Machine-learning estimates, not calculations

monoclinic HfO2 (space group P21/c), Mn on Hf's site next to interstitial Cr
functional: ML-predicted DFT-HSE06
remark: shallow levels aren't counted
transition level above valence band (-2/-3): 5.08 eV

SiC (space group P63mc), Na migration by the vacancy mechanism, 4H, on Si's site, paired with a vacancy of Si, charge -1
functional: surrogate DFT-HSE06
migration barrier: 4.35 eV